## Y2Re2O7 (space group Fd-3m, no. 227)
ML-r2SCAN meta-GGA results
shear modulus G: 102 GPa

## Ca3WO6(001) (P2_1/c)/HfPdSn(100) (F-43m) interface
ML-r2SCAN+rVV10 with HSE06 band edges results
hole barrier from Ca3WO6 into HfPdSn: -3.8 eV

## amorphous Al-Y-Sc-La-O (cation ratio Al:Y:Sc:La = 52:24:15:9)
ML-r2SCAN+rVV10 results
remark: a learned potential made the glass
formation energy per atom: -3.5 eV/atom

## 1L PtSe2 supported on NbSe2
ML-r2SCAN+rVV10 results
work of adhesion W_adh for rigid separation: 0.3 J/m^2

## MoMn3B4 (space group Cmc2_1, no. 36)
ML-r2SCAN, from the Fermi surface results
mean plasma energy ħω_p: 2.8 eV

## amorphous yttrium titanium aluminum oxide (Ti/(Y+Ti+Al) = 0.32, Al/(Y+Ti+Al) = 0.12)
ML-r2SCAN meta-GGA results
remark: a learned potential made the glass
ε(0): 20

## Ni3SnS4 (space group C2)
ML-r2SCAN meta-GGA results
K0: 73 GPa

## Ge/In0.4375Ga0.5625As heterojunction, coherently strained to (001)-oriented In0.0625Al0.9375As
ML-HSE06 + spin-orbit coupling results
remark: this method failed a lab check
hole barrier from Ge into In0.4375Ga0.5625As: 0.4 eV

## Cs2GdYO4 (space group P-3m1, no. 164), Y–Gd exchange defect, charge: 0
ML-r2SCAN meta-GGA results
formation energy of a close antisite pair: 0.0 eV

## Ca3CuTa2O9 (space group P-3m1, no. 164)
ML-r2SCAN+U results
remark: without LO-TO splitting
maximum zone-center phonon frequency (no LO-TO splitting): 879 1/cm

## Mn3Co2Ni3N8 (space group Cmmm)
ML-r2SCAN meta-GGA results
remark: without LO-TO splitting
maximum zone-center phonon frequency (no LO-TO splitting): 704 1/cm

## Li3Cr2O7 (space group I4/mmm, no. 139)
ML-r2SCAN+U results
formation energy: -1.9 eV/atom

## BN(0001) (P6_3/mmc)/CuBSe2(101) (I-42d) interface
ML-r2SCAN+rVV10 with HSE06 band edges results
hole barrier from BN into CuBSe2: -2.1 eV

## amorphous Sb31Se36Te33
ML-r2SCAN+rVV10 results
remark: a learned potential made the glass
formation energy per atom: -0.1 eV/atom

## KNb13O33 (space group P1, no. 1), temperature: 300
ML-r2SCAN+rVV10 results
mean κ_lat at room temperature with no phonon–isotope scattering (r2SCAN phonon BTE): 2.5 W/m-K

## Pm30MgN30S (space group R-3), (3-1-24) surface
ML-r2SCAN meta-GGA results
E_surf: 1.0 J/m^2